Estimates for ideal, clean interfaces

[ML-estimated r2SCAN+rVV10] Nb₅Te₄(110)/Bi₂O₂Te(112) interface (remark: this method failed a lab check: work of separation): ideal work of separation = 0.74 J/m2
[ML-estimated r2SCAN+rVV10] ZrSi(010)/Sr₃Ti₂O₇(001) interface (remark: this method failed a lab check: work of separation): ideal work of separation = 1.29 J/m2
[ML-estimated r2SCAN+rVV10] P-421m BaS3(001) on F-43m CdTe(110): ideal work of separation = 0.38 J/m2
[ML-estimated r2SCAN+rVV10] Pm-3m SmRh(111) on R-3m RbNdSe2(0001) (remark: this method failed a lab check: work of separation): ideal work of separation = 0.56 J/m2